Surrogate-model predictions

Compound & Theory & Remark & Work of separation [J/m²] \\
\hline
bcc Na (111) grown on cubic ScAl$_3$ (111) & ML-estimated r2SCAN+rVV10 & - & 0.99 \\
Pb (001)/SrF$_2$ (110) stack & ML-estimated r2SCAN+rVV10 & this method failed a lab check: a work of adhesion's change between two substrates & 0.28 \\
I4/mcm CuAl2(211) on Fm-3m K2Te(110) & ML-estimated r2SCAN+rVV10 & this method failed a lab check: work of separation & 0.65 \\
D022 NbGa$_3$ (001) grown on orthorhombic Cu$_2$SnTe$_3$ (101) & ML-estimated r2SCAN+rVV10 & - & 1.43 \\
cubic CuI (110) grown on monoclinic As$_2$Se$_3$ (010) & ML-estimated r2SCAN+rVV10 & - & 0.33 \\
cubic Ba$_2$MgWO$_6$ (110) grown on orthorhombic BiInO$_3$ (010) & ML-estimated r2SCAN+rVV10 & - & 1.17 \\
AgMg (110)/N-terminated Ti$_3$AlN (001) stack & ML-estimated r2SCAN+rVV10 & this method has passed no lab check, and failed one on pairs that react & 1.92 \\
hexagonal Ti (10$\bar{1}$1) grown on cubic Pd$_3$Sn (111) & ML-estimated r2SCAN+rVV10 & - & 3.97 \\